## Sr2Ta2CoO8 [Cmcm, No. 63]
ML-r²SCAN results
isotopically pure average lattice thermal conductivity at 300 K (r2SCAN, BTE): 3.4 W/m-K